Estimated by a model fitted to DFT

Calculations on Pm-3m VRh3(111) on F-43m GaP(110) with ML-estimated r²SCAN+rVV10 (remark: this method failed a lab check: work of separation) yield a work per unit area to separate the interface into two free surfaces of 2.94 J m⁻².
Calculations on Fm-3m Rh(110) on R-3m Sr2NI(10-14) with ML-estimated r²SCAN+rVV10 (remark: this method failed a lab check: work of separation) yield a work per unit area to separate the interface into two free surfaces of 1.72 J m⁻².
With ML-estimated r²SCAN+rVV10, we obtain for Au(111) on RuSi(110) (caesium chloride structure) (remark: this method has passed no lab check, and failed one on pairs that react) a reversible work per unit area to separate the interface into two free surfaces of 2.43 J m⁻².
With ML-estimated r²SCAN+rVV10, we obtain for Cu(111) [Fm-3m] on a Cu2CdSnTe4(101) [I-42m] substrate (remark: this method failed a lab check: work of separation) a work per unit area to separate the interface into two free surfaces of 1.54 J m⁻².
Calculations on Pt3Ge(112) [I4/mcm] on a FePd(001) [P4/mmm] substrate with ML-estimated r²SCAN+rVV10 yield a work per unit area to separate the interface into two free surfaces of 3.89 J m⁻².
With ML-estimated r²SCAN+rVV10, we obtain for Fe(110) [Im-3m] on a NiPS3(001) [C2/m] substrate (remark: this method failed a lab check: work of separation) a work per unit area to separate the interface into two free surfaces of 2.09 J m⁻².
Calculations on ScAl3(100) [Pm-3m] on a SnF3(100) [Fm-3m] substrate with ML-estimated r²SCAN+rVV10 (remark: this method failed a lab check: work of separation) yield a work per unit area to separate the interface into two free surfaces of 1.43 J m⁻².
With ML-estimated r²SCAN+rVV10, we obtain for Nb(110) [Im-3m] on a PtIn2(110) [Fm-3m] substrate a work per unit area to separate the interface into two free surfaces of 3.4 J m⁻².
With ML-estimated r²SCAN+rVV10, we obtain for Fd-3m YNi2(100) on P42/nmc Nb4O5(100) a work per unit area to separate the interface into two free surfaces of 3.34 J m⁻².
With ML-estimated r²SCAN+rVV10, we obtain for Pm-3m ScPd3(111) on P4/nmm InBi(102) a work per unit area to separate the interface into two free surfaces of 1.8 J m⁻².
Calculations on ScNi2(100) [Fd-3m] on an Al2O3(11-23) [R-3c] substrate with ML-estimated r²SCAN+rVV10 (remark: this method failed a lab check: work of separation) yield a work per unit area to separate the interface into two free surfaces of 2.7 J m⁻².
Calculations on PdCoO2(01-12) [R-3m] on a NiSi2(111) [Fm-3m] substrate with ML-estimated r²SCAN+rVV10 yield a work per unit area to separate the interface into two free surfaces of 2.17 J m⁻².
With ML-estimated r²SCAN+rVV10, we obtain for TiSb2(112) [I4/mcm] on a Pd(111) [Fm-3m] substrate a work per unit area to separate the interface into two free surfaces of 3.23 J m⁻².
With ML-estimated r²SCAN+rVV10, we obtain for P-6m2 WC(10-11) on Pnma YCuS2(001) (remark: this method failed a lab check: work of separation) a work per unit area to separate the interface into two free surfaces of 1.43 J m⁻².
With ML-estimated r²SCAN+rVV10, we obtain for Ba2SnO4(001) [I4/mmm] on a CdS(100) [F-43m] substrate a work per unit area to separate the interface into two free surfaces of 0.83 J m⁻².
Calculations on IrGe(001) [Pnma] on a Bi2TeO6(010) [Cmce] substrate with ML-estimated r²SCAN+rVV10 (remark: this method failed a lab check: work of separation) yield a work per unit area to separate the interface into two free surfaces of 1.65 J m⁻².